We used a machine-learned model to estimate what the named method would give for every value below; these are not calculations or measurements. Some random noise has been added.

For reference, the surrogate HSE06 pair binding energy (neutral defects, isolated defects minus complex) for B on Cu's site next to Bi on O's site in Cu2O (Pn-3m) is 1.2 eV.
The pair binding energy for neutral defects (positive if bound) obtained with surrogate HSE06 for the F$_{\mathrm{i}}$-Zr$_{\mathrm{i}}$ complex in monoclinic gallium sesquioxide is 4.4 eV.
The entry for a defect pair of substitutional bismuth on the aluminum site and substitutional bismuth on the aluminum site in 2H-AlN records the surrogate HSE06 binding energy (positive if they attract) (between neutral defects) as about 0.64 eV.
Method: surrogate HSE06; property: pair binding energy (> 0 is attractive) for neutral defects; structure: an aluminum interstitial defect next to substitutional niobium on the hafnium site in m-HfO₂; value: about 0.2 eV.
With surrogate HSE06, the binding energy Eb for neutral pair from neutral constituents (positive = bound) for the C-C pair (C(O)–C(Al)) in theta-Al2O3 is 5.1 eV.
Turning to the Pd–P complex (Pd<sub>i</sub>–P<sub>O</sub>) in m-hafnium dioxide, the surrogate HSE06 E<sub>b</sub> for neutral defects (positive means attraction) amounts to about 4.2 eV.
The surrogate HSE06 functional places the binding energy (positive if they attract) (between neutral defects) for a gold substitutional on yttrium adjacent to a platinum substitutional on yttrium (Au_Y–Pt_Y) in C-type yttria at -0.1 eV.
Note on C on Ga's site next to Te on Sb's site in zinc-blende GaSb (F-43m): binding energy for neutral defects (> 0 is attractive) with surrogate HSE06 is about 0.68 eV.
Method: surrogate HSE06; property: binding energy (positive if they attract) (between neutral defects); structure: a Nb_i-Sb_Y pair in cubic yttrium oxide; value: 3.06 eV.
We consider Sb on O's site next to interstitial C in ZrSiO4 (I41/amd), for which the surrogate HSE06 binding energy (positive if they attract) (between neutral defects) is 1.03 eV.
According to surrogate HSE06, the E_bind (energy cost of separating the pair) for neutral pair from neutral constituents for Hf on Zr's site next to interstitial Pd in ZrSiO4 (I41/amd) equals about 1.05 eV.
